Surrogate-model predictions

monoclinic HfO2 [P21/c], Al on Hf's site next to interstitial N by ML-predicted HSE06 => binding energy (positive if they attract) (Fermi level at the conduction band's bottom) -0.15 eV
3C-SiC, vanadium interstitial adjacent to a missing C atom by ML-estimated HSE06 => binding energy (positive if they attract) (between neutral defects) 3.16 eV